Rough figures, taken from calculations and perturbed at random

When Ag migration by the interstitial mechanism in C (Fd-3m) (diamond-cubic, charge 0, unpaired electrons: 3) is calculated with approximate HSE06 hybrid DFT (remark: If the spin changes on the way, to 1 unpaired electrons, the barrier in r2SCAN could be as low as 4.51 eV; If the spin changes on the way, to 1 unpaired electrons, the barrier in HSE06 could be as low as 4.36 eV), the migration barrier (in all three dimensions) is 6.33 eV.

We ran approximate HSE06 hybrid DFT on Au hopping between interstitial positions in silicon carbide (P6₃mc, hexagonal) (4H, +1 charge state) and found that its migration barrier (within the (0 0 1) plane) is 0.9 eV.

We ran approximate HSE06 hybrid DFT on He hopping between interstitial positions in tin dioxide (P4₂/mnm, tetragonal) (rutile, neutral) and found that its migration barrier (along [0 0 1]) is 0.22 eV.

When Be migration by the interstitial mechanism in Ge (Fd-3m) (diamond-cubic, charge +2) is calculated with approximate r2SCAN meta-GGA, the migration barrier (in all three dimensions) is 0.12 eV.

We ran approximate r2SCAN meta-GGA on O hopping between interstitial positions in gallium antimonide (F4̄3m, cubic) (zinc-blende, neutral) and found that its migration barrier (in all three dimensions) is 1.52 eV.

We ran approximate HSE06 hybrid DFT on Br hopping between interstitial positions in hafnium silicate (I4₁/amd, tetragonal) (zircon-type, +1 charge state) and found that its migration barrier (along [0 0 1]) is 0.36 eV.

We ran approximate r2SCAN meta-GGA on Sn migration by the interstitial mechanism in InP (F-43m) (zinc-blende, charge 0) and found that its migration barrier (in all three dimensions) is 0.96 eV.

We ran approximate r2SCAN meta-GGA on O hopping between interstitial positions in silicon (Fd3̄m, cubic) (diamond-cubic, neutral) (remark: At the highest saddle the closed shell isn't the lowest electronic state) and found that its migration barrier (in all three dimensions) is 2.6 eV.

We ran approximate r2SCAN meta-GGA on C hopping between interstitial positions in yttrium oxyfluoride (R3̄m, rhombohedral) (rhombohedral, +4 charge state) (remark: In r2SCAN a form with the displaced host atom further from the guest, or the host further rearranged, lies up to 0.2 eV below the lowest compact form; In r2SCAN the search met a form with two or more host atoms on other elements' sites, 1.8 eV under the path's top) and found that its migration barrier (within the (0 0 1) plane) is 0.89 eV.

When K hopping between interstitial positions in silicon nitride (P6₃/m, hexagonal) (β-phase, +1 charge state) is calculated with approximate HSE06 hybrid DFT, the migration barrier (along [0 0 1]) is 0.12 eV.

We ran approximate HSE06 hybrid DFT on C hopping between interstitial positions in ordered Si₀.₅Ge₀.₅ (F4̄3m, cubic) (ordered zinc-blende, neutral) and found that its migration barrier (in all three dimensions) is 0.63 eV.

We ran approximate HSE06 hybrid DFT on Zr hopping between interstitial positions in germanium dioxide (P3₁21, trigonal) (α-quartz, +2 charge state) (remark: At the highest saddle the closed shell isn't the lowest electronic state) and found that its migration barrier (along [0 0 1]) is 2.56 eV.

When Zn hopping between interstitial positions in lanthanum oxide (P3̄m1, trigonal) (hexagonal, +2 charge state) is calculated with approximate r2SCAN meta-GGA (remark: The lowest form's or the saddle's largest moves, in the smaller cell and then in HSE06, add up to over 0.8 Å, so HSE06's value is less sure), the migration barrier (within the (0 0 1) plane) is 0.35 eV.

We ran approximate r2SCAN meta-GGA on Ta hopping between interstitial positions in cadmium telluride (F4̄3m, cubic) (zinc-blende, +2 charge state, unpaired electrons: 3) (remark: The search reached its limit of time before it had tried every likely hop, so a lower path is likelier than usual; If the spin changes on the way, to 1 unpaired electrons, the barrier in r2SCAN could be as low as 0.87 eV) and found that its migration barrier (in all three dimensions) is 0.99 eV.

When H hopping between interstitial positions in disilicon dinitride oxide (Cmc2₁, orthorhombic) (orthorhombic, +1 charge state) is calculated with approximate r2SCAN meta-GGA, the migration barrier (along [0 0 1]) is 1.38 eV.

When diffusion of B-site Zr via B vacancies in boron arsenide (F4̄3m, cubic) (zinc-blende, -2 charge state) is calculated with approximate r2SCAN meta-GGA, the migration barrier (in all three dimensions) is 3.81 eV.

When Ag migration by the interstitial mechanism in YF3 (Pnma) (orthorhombic, charge 0, unpaired electrons: 1) is calculated with approximate r2SCAN meta-GGA, the migration barrier (along [0 1 0]) is 0.55 eV.

We ran approximate HSE06 hybrid DFT on Ni hopping between interstitial positions in lithium tantalate (R3c, rhombohedral) (rhombohedral, +2 charge state, unpaired electrons: 2) and found that its migration barrier (within the (0 0 1) plane) is 1.3 eV.

We ran approximate r2SCAN meta-GGA on Si migration by the vacancy mechanism in HfO2 (P21/c) (monoclinic, on Hf's site, paired with a vacancy of Hf, charge -4) and found that its migration barrier (along [1 -1 -1]) is 4.68 eV.

When Ru hopping between interstitial positions in zinc oxide (P6₃mc, hexagonal) (wurtzite, +2 charge state) is calculated with approximate HSE06 hybrid DFT (remark: At the highest saddle the closed shell isn't the lowest electronic state; If the spin changes on the way, to 4 unpaired electrons, the barrier in r2SCAN in the smaller cell could be as low as 1.13 eV; If the spin changes on the way, to 2 unpaired electrons, the barrier in r2SCAN could be as low as 1.01 eV; If the spin changes on the way, to 2 unpaired electrons, the barrier in HSE06 could be as low as 1.35 eV), the migration barrier (within the (0 0 1) plane) is 1.96 eV.

When As hopping between interstitial positions in alumina (R3̄c, rhombohedral) (corundum, -1 charge state) is calculated with approximate r2SCAN meta-GGA, the migration barrier (in all three dimensions) is 1.3 eV.

When F hopping between interstitial positions in gallium oxide (C2/m, monoclinic) (β-phase, -1 charge state) is calculated with approximate r2SCAN meta-GGA, the migration barrier (along [0 1 0]) is 0.1 eV.

When Zr hopping between interstitial positions in scandium oxide (Ia3̄, cubic) (bixbyite, +2 charge state) is calculated with approximate r2SCAN meta-GGA, the migration barrier (in all three dimensions) is 1.95 eV.

We ran approximate r2SCAN meta-GGA on Co hopping between interstitial positions in gallium nitride (P6₃mc, hexagonal) (wurtzite, +2 charge state, unpaired electrons: 3) and found that its migration barrier (within the (0 0 1) plane) is 1.48 eV.

When He hopping between interstitial positions in tin monoxide (P4/nmm, tetragonal) (tetragonal, neutral) is calculated with approximate r2SCAN meta-GGA, the migration barrier (within the (0 0 1) plane) is 0.36 eV.

We ran approximate r2SCAN meta-GGA on Fe hopping between interstitial positions in cuprous oxide (Pn3̄m, cubic) (cuprite, +1 charge state, unpaired electrons: 3) (remark: The search reached its limit of time before it had tried every likely hop, so a lower path is likelier than usual; The lowest form's or the saddle's largest moves, in the smaller cell and then in HSE06, add up to over 0.8 Å, so HSE06's value is less sure) and found that its migration barrier (in all three dimensions) is 0.22 eV.

We ran approximate r2SCAN meta-GGA on diffusion of As-site N via As vacancies in aluminum arsenide (F4̄3m, cubic) (zinc-blende, +1 charge state) and found that its migration barrier (in all three dimensions) is 3.11 eV.

When Na migration by the interstitial mechanism in GaP (F-43m) (zinc-blende, charge +1) is calculated with approximate r2SCAN meta-GGA, the migration barrier (in all three dimensions) is 1.31 eV.

We ran approximate r2SCAN meta-GGA on N hopping between interstitial positions in yttrium oxide (Ia3̄, cubic) (bixbyite, -3 charge state) (remark: In r2SCAN a form with the displaced host atom further from the guest, or the host further rearranged, lies up to 0.3 eV below the lowest compact form) and found that its migration barrier (in all three dimensions) is 2.21 eV.

We ran approximate r2SCAN meta-GGA on Ga hopping between interstitial positions in beryllium oxide (P6₃mc, hexagonal) (wurtzite, +3 charge state) and found that its migration barrier (within the (0 0 1) plane) is 2.24 eV.

When Hf hopping between interstitial positions in boron nitride (F4̄3m, cubic) (zinc-blende, +2 charge state) is calculated with approximate r2SCAN meta-GGA, the migration barrier (in all three dimensions) is 3.93 eV.

When diffusion of Pt-site Al via Pt vacancies in platinum (Fm3̄m, cubic) (fcc) is calculated with approximate r2SCAN meta-GGA, the migration barrier (in all three dimensions) is 1.33 eV.